A fitted model's guesses (not first-principles results)

* monolayer antimonene supported on Pd(111): ML-r2SCAN+rVV10 unrelaxed work of separation 2.1 J/m²
* monolayer arsenene supported on Ag(111): ML-r2SCAN+rVV10 unrelaxed work of separation 0.8 J/m²